These calculated values have been blurred a little, so none is exact.

With the approximate PBE0 functional, the transition level above valence band (-3/-4) for Ta on Hf's site next to Y on Hf's site in HfO2 (Pca21) (remark: some electrons of Ta_Hf–Y_Hf(-3) may be the host's own; some electrons of Ta_Hf–Y_Hf(-4) may be the host's own) works out to 6.1 eV.
Approximate DFT-r2SCAN | the Ge_C–C_i pair in diamond (C) | transition level above valence band (0/-1) | 2.7 eV
Approximate PBE0 | Li on Al's site next to Mg on Al's site in wurtzite AlN (P63mc) | transition level above valence band (0/-1) | about 1.47 eV
The entry for the C_O–S_O pair in β-Ga2O3 (C2/m) (remark: at or just beyond a band edge in HSE06) records the approximate DFT-HSE06 transition level above valence band (0/-2) as 3.83 eV.
For the transition level above valence band (0/-1) of Mg on Si's site next to interstitial Cu in alpha-quartz SiO2 (P3221) (remark: Mg_Si–Cu_i(0) can rearrange into a lower defect; Mg_Si–Cu_i can rearrange into a lower defect), approximate DFT-HSE06 yields 4.21 eV.
As for a Cl_O center in C-type Y2O3, the transition level above valence band (+1/0) with approximate PBE0 comes out at 5.5 eV.
The approximate DFT-HSE06 functional places the transition level above valence band (+1/0) for the Va_Ca–H_i pair in fluorite CaF2 (remark: the host may rearrange around v_Ca–H_i(+1)) at about 1.33 eV.
[approximate DFT-r2SCAN] The transition level above valence band (+2/+1) for the C_O–Si_Al pair in α-Al2O3 (R-3c) is about 1.05 eV.
The approximate DFT-HSE06 number for the transition level above valence band (-1/-4) of the La_Zr–Ta_Hf pair in monoclinic ordered Hf0.5Zr0.5O2 (Pc, ordered mixed crystal) (remark: some electrons of La_Zr–Ta_Hf(-4) may be the host's own) is about 4.92 eV.
Note on the Cl_C–N_C pair in 4H-SiC: transition level above valence band (0/-1) with approximate DFT-r2SCAN is about 2.74 eV.
This section concerns C on O's site next to interstitial H in monoclinic ZrO2 (P21/c), whose transition level above valence band (+1/-1) in approximate DFT-HSE06 is about 3.02 eV.
In approximate DFT-HSE06, the transition level above valence band (+5/+3) associated with C on O's site next to interstitial H in HfO2 (Pca21) (remark: C_O–H_i(+5) may not be converged) is 3.06 eV.
Within the approximate DFT-r2SCAN approximation, the transition level above valence band (+6/+4) for the C_O–Ge_Zr pair in m-ZrO2 (remark: the host may rearrange around C_O–Ge_Zr(+6); C_O–Ge_Zr(+6) may not be converged) takes the value about 1.16 eV.
For the S_O–Ti_Hf pair in baddeleyite-type HfO2, the transition level above valence band (-1/-2) expected from approximate PBE0 is about 5.21 eV.
Question: For the Zr_Ga–O_i pair in β-Ga2O3, what is the transition level above valence band (+1/-1) in approximate PBE0? Answer: about 2.79 eV.
For the C_O–C_O pair in alpha-Al2O3 (R-3c) (remark: a level of C_O–C_O may be missing), approximate PBE0 gives the transition level above valence band (+2/+1) as about 4.2 eV.
Method: approximate DFT-r2SCAN; property: transition level above valence band (+4/+3); structure: the Al_Si–N_O pair in tetragonal HfSiO4 (I4_1/amd) (remark: Al_Si–N_O(+4) has rearranged away from the named sites); value: about 0.6 eV.
The approximate PBE0 number for the transition level above valence band (+4/+2) of the Hf_La–Si_La pair in hexagonal La2O3 (P-3m1) (remark: the host may rearrange around Hf_La–Si_La(+4)) is about 0.2 eV.
